Machine-learning estimates, not calculations

| crystal | space group | system | functional | remark | result |
|---|---|---|---|---|---|
| m-hafnium dioxide | - | La–vacancy complex (LaHf–VHf) | surrogate HSE06 | shallow levels aren't counted | (-/3-) level relative to the valence band maximum 2.14 eV |
| monoclinic zirconium oxide | P21/c | C–Y complex (CZr–YZr) | ML-predicted HSE06 | shallow levels aren't counted | (0/-) level relative to the valence band maximum 1.09 eV |
| wurtzite gallium(III) nitride | P63mc | Cd–Sr complex (CdGa–SrGa) | ML-estimated HSE06 | - | pair binding energy ((Cd_Ga–Sr_Ga)^{-} formed from Cd_Ga^{-} + Sr_Ga^{0}, > 0 is attractive) 0.28 eV |
| 4H-silicon carbide | - | Sb–vacancy complex (SbSi–VSi) | ML-estimated HSE06 | - | pair binding energy ((Sb_Si–V_Si)^{0} formed from Sb_Si^{+} + V_Si^{-}, > 0 is attractive) 0.76 eV |
| alpha-Al2O3 | R-3c | P on O's site next to Sn on Al's site | estimated HSE06 | shallow levels aren't counted | (+/0) level relative to the valence band maximum 2.79 eV |
| beta-Ga2O3 | C2/m | Re on Ga's site next to Zn on Ga's site | ML-predicted HSE06 | - | pair binding energy ((Re_Ga–Zn_Ga)^{3+} formed from Re_Ga^{4+} + Zn_Ga^{-}, > 0 is attractive) 1.55 eV |
| wurtzite zinc(II) oxide | - | Ga–Sc complex (GaZn–ScZn) | ML-HSE06 | - | pair binding energy ((Ga_Zn–Sc_Zn)^{2+} formed from Ga_Zn^{+} + Sc_Zn^{+}, > 0 is attractive) -0.46 eV |